At the ML-r²SCAN level, glassy W–Te–Se (6 at.% W, 21 at.% Te and 73 at.% Se) (remark: a learned potential made the glass) shows a static dielectric constant ε0 of 14.8.
According to ML-r²SCAN, amorphous Sb42Ge34Ga17Se7 (remark: a learned potential made the glass) has a static dielectric constant ε0 of 27.7.